This document contains no calculations or measurements, only machine-learned estimates of what each named method would give. Some random noise has been added.

In ML-r2SCAN+rVV10, the relaxed separation work (lower of the values for leaving the impurity on the film or on the substrate) associated with the indium(101)/Al-ended Ti2AlN(0001) boundary decorated with 4.4e14 H atoms per square centimetre (remark: this method has passed no lab check, and failed one on pairs that react) is about 1.1 J m⁻².
For the interface segregation energy (lowest-energy interface site minus semiconductor bulk site) for a single Pd interstitial at an interface site in the yttrium monosilicide/germanium(110) stack (remark: an idealized interface), the ML-DFT (r2SCAN) value is -1.7 eV.
The ML-hybrid DFT (HSE06) result for the binding energy (neutral defects, positive means attraction) of a complex of C on a lattice site and Mn on a lattice site in diamond-cubic germanium is about 0.32 eV.
For the Nb_i defect bound to a complex of one vacancy and two In on adjoining lattice sites in silicon (Si), the interstitial binding energy (relative to the existing neutral cluster and a distant neutral interstitial, positive if bound) expected from ML-hybrid DFT (HSE06) is 1.5 eV.
Estimated interstitial trapping energy for a complex of one vacancy and three Be on adjoining lattice sites in silicon with the H_i defect attached (remark: all defects neutral) (ML-hybrid DFT (HSE06)): about 2.9 eV.
The ML-hybrid DFT (HSE06) prediction for the binding energy (positive if they attract) (between neutral defects) of a carbon–iron defect pair (C_Ge–Fe_Ge) in α-Ge is 0.5 eV.
ML-hybrid DFT (HSE06) predicts the interstitial trapping energy for the defect in diamond cubic Si (Fd-3m) made by adding the Pd_i defect to a complex of one vacancy and three As on adjoining lattice sites (remark: all defects neutral) to be 2.6 eV.
Density functional theory with ML-DFT (r2SCAN) puts the dopant segregation energy for an extra Al atom between lattice sites located at the silicon(100)/platinum digermanide boundary (remark: an idealized interface) at -3.00 eV.
The ML-DFT (r2SCAN) value of the relaxed work of separation (impurity left on the energetically preferred surface) for cobalt aluminide (110) deposited over S at a dose of 2.2e14 cm^-2 on WSi-ended pentatungsten trisilicide (110) (remark: not checked against measurements) is 2.40 J m⁻².
The work of separation (relaxed separated slabs minus the joined interface, per unit area, with the impurity on its preferred side) that ML-r2SCAN+rVV10 assigns to molybdenum(110) on titanium nitride (110) with 13.9 O atoms per square nanometre trapped beneath the film (remark: this method has passed no lab check, and failed one on pairs that react) is 2.8 J m⁻².
According to ML-hybrid DFT (HSE06), the binding energy of the complex for neutral pair from neutral constituents (positive if bound) for Ge on Sc's site next to interstitial Au in cubic Sc2O3 (Ia-3) equals about 3.60 eV.
Estimated separation energy per unit area (after relaxation, impurity kept on the side that minimizes the energy) for silver(111) on molybdenum disilicide (001) with 9.8e14 B atoms per square centimetre between them (remark: this method has passed no lab check, and failed one on pairs that react) (ML-r2SCAN+rVV10): 1.55 J m⁻².
Modelling the arsenic–platinum complex (As_Ge–Pt_i) in diamond-cubic germanium (Fd-3m) with ML-hybrid DFT (HSE06), one finds that the binding energy of the complex (> 0 is attractive) for neutral pair from neutral constituents is 0.34 eV.
Based on ML-DFT (r2SCAN), the energy of segregation (dopant at the optimal interface site minus dopant in the semiconductor) for one In atom in place of a host Si atom at the interface of silicon(111) with an overlayer of NbNi3 (relaxed from COD 1522733) (remark: an idealized interface) is estimated at -0.6 eV.
The entry for the Ti–Ti complex (Ti_Si–Ti_i) in Si-I records the ML-hybrid DFT (HSE06) pair binding energy (energy released on pairing) for neutral pair from neutral constituents as about 1.5 eV.
